ML-r2SCAN, quasi-harmonic to first order predicts that monoclinic Cs$_{3}$KTl$_{4}$Cr$_{4}$O$_{16}$ (space group #15) has a direction-averaged linear expansion coefficient α$_{L}$(300 K) computed with the r2SCAN functional of 21.7 10⁻⁶/K.